ML-r2SCAN+rVV10 gives a (001)-oriented surface of CHKO2 (space group #19) (from the bulk band edges) a valence band maximum below the vacuum level of 5.51 eV.
ML-r2SCAN meta-GGA gives a (10-10)-oriented surface of Al3Rh2Si3 (space group #189) an E_ads(H) from r2SCAN of -0.41 eV.
ML-r2SCAN meta-GGA predicts that Mn2FePd5W2 (space group #160) has a modulus of rigidity (G) of 78 GPa.
ML-r2SCAN+rVV10 gives Mg(0001) bonded to LiGaO2(010) (remark: this method failed a lab check) an ideal work of separation of 1.44 J/m².
ML-HSE06 hybrid DFT gives Mg15NiO16 (space group #123) a predicted band gap of 5.41 eV.
an ML model of the study of adsorption in HSE06 (starting from r2SCAN+rVV10's structures) gives a (0001)-oriented surface of KCaYCl6 (space group #163) a ΔE_ads(CO) at the HSE06 level of -0.04 eV.
ML-r2SCAN+rVV10 with HSE06 band edges gives cubic GaN(110)/cubic SrO(100) a valence-band offset (film minus the substrate) of 0.77 eV.
ML-r2SCAN meta-GGA gives a neutral vacancy on the Ir sublattice in Ir2Al (space group #10) (at the Ir-rich extreme) a defect formation enthalpy ΔHf of 1.52 eV.
ML-r2SCAN meta-GGA gives YbBi2O4F (space group P4/mmm) an ion-clamped dielectric constant of 5.02.
ML-r2SCAN meta-GGA predicts that Pd3InGa2 (space group #191) has an E_form of -0.57 eV/atom.
ML-r2SCAN with hybrid band edges gives Si0.6Ga0.4O1.8 deposited on Si3Ge (remark: a learned potential made the glass; this method failed a lab check) a conduction-edge offset (insulator minus the semiconductor) of 1.58 eV.
ML-HSE06 hybrid DFT gives Zr9SnO20 (space group #12) a predicted band gap of 4.88 eV.
ML-r2SCAN+rVV10 predicts that amorphous scandium-tin-selenium (10 at.% Sc, 3 at.% Sn and 87 at.% Se) (remark: a learned potential made the glass) has a formation energy per atom of -0.20 eV/atom.
ML-r2SCAN+rVV10 gives Pm and Y on each other's sites in Nd4PmY3Se8 (space group #166) (charge: 0) a total energy change on exchanging the positions of two nearby atoms of -0.05 eV.
ML-r2SCAN meta-GGA gives a (111)-oriented surface of Ta3TiV8Mo4 (space group #119) a surface formation energy of 2.85 J/m².
ML-r2SCAN meta-GGA predicts that amorphous SiO2/HfO2 with an oxide layer of 50% Nb and 50% Tl (remark: a learned potential made the glass; this method failed a lab check; the HfO2 is largely crystalline) has a Vth change of -0.640 V.
ML-r2SCAN meta-GGA predicts that a stack with a mixed oxide of magnesium (75%) and tantalum (25%) between amorphous SiO2 and amorphous HfO2 (remark: a learned potential made the glass; this method failed a lab check; the HfO2 is largely crystalline) has a Vth change of -0.256 V.
ML-r2SCAN+rVV10 gives BiAl2O5 (space group #26) a predicted band gap of 0.43 eV.
an ML model of the study of a defect (r2SCAN, against HSE06's band edges) gives Zn in an interstitial position in Mg2SrO3 (space group #164) (remark: further charges may be stable) a defect formation energy at mid-gap under the most favorable growth conditions of 2.72 eV.
ML-r2SCAN meta-GGA predicts that LaTa9GeS4 (space group #166) has an E_form of -0.79 eV/atom.
ML-r2SCAN+rVV10 predicts that Pt3Sn(111) bonded to NaCl(001) (remark: this method failed a lab check) has an ideal work of separation of 0.42 J/m².
ML-r2SCAN meta-GGA gives a V5Si3 contact to InGaP2(110) a specific interface energy γi of 1.23 J/m².
ML-r2SCAN meta-GGA gives amorphous Hf15.5Al12.5Y8.9O63.1 (remark: a learned potential made the glass) a static relative permittivity of 15.9.
ML-r2SCAN meta-GGA predicts that a (02-21)-oriented surface of Ti7Al6 (space group #166) has an E_vac − EF of 4.01 eV.